Rough figures, taken from calculations and perturbed at random

- InGaZnO4 [P2/m], Al on Zn's site next to Mg on Zn's site, an ordered alloy: approximate hybrid DFT (HSE06) complex binding energy for (Al_Zn–Mg_Zn)^+ formed from Al_Zn^+ + Mg_Zn^0 (energy released on pairing) 0.12 eV